Estimates, from a fitted model

# ML-estimated Hill shear modulus [GPa]; ML-estimated bulk modulus [gigapascals]; ML-estimated coefficient of thermal conductivity [W/(m K)]; ML-estimated highest zone-center phonon frequency [cm-1]
AsO3Sm3: 47.9, 100, 2.11, 490
Ag2Ga0.01Si0.99Se3: 13.2, 45, 0.215, 460
CsCuF3: 16.4, 30, 1.28, 520
Cl3RbZn: 7.9, 16, 0.72, 310
Ti0.3Nb0.7C0.98: 209, 280, 42.1, 660
Sr(HO)2: 19.6, 32, 8.1, 3900
CdB2: 97, 150, 65, 730
FeZr: 65, 140, 45.9, 220
Bi0.1Sb1.9Te3: 18.6, 37, 1.21, 160
Ba2PtC2: 23.9, 55, 1.89, 1400
NaCaF3: 31.9, 57, 3.66, 420
CoRhO3: 70, 200, 8.8, 620
Sr2B4H2O9: 35.2, 66, 2.28, 2600
Hg3P2 (mercuric phosphide): 16.0, 39, 2.88, 340
PrFe4.57Ga7.43: 58, 110, 8.7, 290
BaAl6O10: 62, 130, 3.88, 960